Si-Y-O-N glass (cation ratio Si:Y = 80:20, N/(N+O) = 0.27); an ML model of a learned potential; mass density ρ_m 3.10 g cm⁻³
β-Ga2O3/β-AlGaO3 interface, pseudomorphic on β-Al1.25Ga0.75O3(001); an ML model of a dielectric-dependent hybrid + spin-orbit coupling (remark: this method failed a lab check); ΔE_v (β-Ga2O3 relative to β-AlGaO3) 0.11 eV